Estimates for ideal, clean interfaces

compound, functional, remark, result
trigonal Ac2O3 (0001) with an antiperovskite Ti3AlC (100) overlayer, estimated r2SCAN+rVV10, this method failed a lab check: work of separation, separation work 1.48 J m-2
MoO2 (100) (tugarinovite type)–Y (0001) interface, estimated r2SCAN+rVV10, "this method has passed no lab check, and failed one on pairs that react", ideal work of separation (W_sep) 3.29 J m-2